Estimated by a model fitted to DFT

NiAs (10-11) deposited on V (110) | ML-r2SCAN+rVV10 | interface separation energy 4.08 J/m^2
P4/nmm Ba2OTe(001) on P2/c ScTaO4(010) | ML-r2SCAN+rVV10 | interface separation energy 0.96 J/m^2
film of Sn (100) on C40-structured TaSi2 (11−21) | ML-r2SCAN+rVV10 (remark: this method has passed no lab check, and failed one on pairs that react) | work of interfacial separation per unit area 1.73 J/m^2
HfMo2 (111) deposited on Cu (100) | ML-r2SCAN+rVV10 | interface separation energy 4.02 J/m^2
cubic CdS (110) deposited on Ba2In2O5 (100) | ML-r2SCAN+rVV10 | interface separation energy 1.76 J/m^2
SiC2N4 (110) deposited on LiBr (110) | ML-r2SCAN+rVV10 | interface separation energy 0.59 J/m^2
Ir3Si (101) deposited on Y2Si2O7 (110) | ML-r2SCAN+rVV10 (remark: this method failed a lab check: work of separation) | interface separation energy 1.22 J/m^2
Ta (100) deposited on YSb (100) | ML-r2SCAN+rVV10 | interface separation energy 2.06 J/m^2
Pm-3m ThRh3(100) on Pbca PdSe2(001) | ML-r2SCAN+rVV10 (remark: this method failed a lab check: work of separation) | interface separation energy 2.6 J/m^2
rhombohedral Al2O3 (01-12) deposited on FeAs2 (010) | ML-r2SCAN+rVV10 | interface separation energy 0.5 J/m^2
tetragonal MoO2 (101) deposited on Pd2Si (11-21) | ML-r2SCAN+rVV10 | interface separation energy 2.1 J/m^2
KMgH3 (100) deposited on SiS2 (010) | ML-r2SCAN+rVV10 | interface separation energy 0.16 J/m^2